- Lu$_{2}$FeS$_{4}$ in P-4m2: ML-r2SCAN+rVV10 F$_{vib}$(50 K) 35.3 meV atom⁻¹
- VCr$_{2}$AsO$_{7}$ in P1: ML-r2SCAN+U F$_{vib}$(50 K) 76.6 meV atom⁻¹
- NbN in Im-3m: ML-DFT-r2SCAN F$_{vib}$(50 K) 59.3 meV atom⁻¹
- Rb3CrCl6 in R-3c: ML-r2SCAN+U+rVV10 F$_{vib}$(50 K) 25.9 meV atom⁻¹
- Sr$_{2}$Pd(OH)$_{8}$ in P2$_{1}$/c: ML-DFT-r2SCAN F$_{vib}$(50 K) 164.6 meV atom⁻¹
- C$_{2}$H$_{5}$AgTe in P2$_{1}$/c: ML-r2SCAN+rVV10 F$_{vib}$(50 K) 189.5 meV atom⁻¹
- CaFe3O(SbO4)3 in P21/m: ML-r2SCAN+U F$_{vib}$(50 K) 68.5 meV atom⁻¹
- B2S4Zn in P-3m1: ML-r2SCAN+rVV10 F$_{vib}$(50 K) 66.9 meV atom⁻¹